Machine-learning estimates for real and hypothetical materials.

## Tm3LuFeRh3Se12 (P21)
ML-HSE06, on the structure from r2SCAN+U results
clamped-ion dielectric permittivity ε(∞): 11.3

## La2Mn3HgO10 (P1)
ML-r2SCAN0 results
clamped-ion dielectric permittivity ε(∞): 6.08

## LaPtSb (F-43m)
ML-HSE06 results
clamped-ion dielectric permittivity ε(∞): 16.7

## SrCa7V4As12 (P32)
ML-HSE06 results
clamped-ion dielectric permittivity ε(∞): 11.6

## K2Tl3In5Te2Se8 (P-1)
ML-r2SCAN results
electronic dielectric permittivity ε_el (r2SCAN meta-GGA): 7.00

## TlIn5S7 (P21/m)
ML-r2SCAN results
electronic dielectric permittivity ε_el (r2SCAN meta-GGA): 8.01

## Cu2MnIn2V4O16 (C2/m)
ML-HSE06 results
clamped-ion dielectric permittivity ε(∞): 4.32

## ordered SbTe1.5S7.5As2 (P21)
ML-r2SCAN and r2SCAN+rVV10 results
clamped-ion dielectric permittivity ε(∞): 7.59

## Zn2NI (Pna21)
ML-HSE06 results
clamped-ion dielectric permittivity ε(∞): 5.37

## In4SeSO4 (I-42m)
ML-r2SCAN results
clamped-ion dielectric permittivity ε(∞): 5.78

## Cd2Zr3O8 (P63mc)
ML-r2SCANh results
clamped-ion dielectric permittivity ε(∞): 4.06

## CdLa2O4 (P4122)
ML-r2SCAN results
clamped-ion dielectric permittivity ε(∞): 4.22

## AlSbO4 (P2)
ML-HSE06 results
clamped-ion dielectric permittivity ε(∞): 3.61

## EuMgAl4S8 (C2/c)
ML-HSE06 results
clamped-ion dielectric permittivity ε(∞): 4.41

## NbSb3O7 (P-1)
ML-r2SCAN results
electronic dielectric permittivity ε_el (r2SCAN meta-GGA): 5.25

## NdY7O12 (Pna21)
ML-r2SCAN results
clamped-ion dielectric permittivity ε(∞): 3.86

## Sr6CdHf(NdO3)6 (R-3)
ML-HSE06, on the structure from r2SCANh results
high-frequency dielectric constant (HSE06): 3.67

## Na2InF5 (Cmcm)
ML-r2SCAN results
electronic dielectric permittivity ε_el (r2SCAN meta-GGA): 1.90

## K2Cr3Hf4Si3O24 (C2)
ML-r2SCAN results
electronic dielectric permittivity ε_el (r2SCAN meta-GGA): 3.34

## CsGaTe2 (I-42d)
ML-HSE06, on the structure from r2SCAN+rVV10 results
high-frequency dielectric constant (HSE06): 5.71

## La3ONSe2 (C2/m)
ML-r2SCAN results
clamped-ion dielectric permittivity ε(∞): 6.00

## Sr3TeO4Br2 (Amm2)
ML-r2SCAN results
clamped-ion dielectric permittivity ε(∞): 3.42

## LuCa3Hf3F21 (P4212)
ML-PBE0 results
clamped-ion dielectric permittivity ε(∞): 2.12

## Lu2ZrO5 (Pm)
ML-HSE06 results
clamped-ion dielectric permittivity ε(∞): 3.82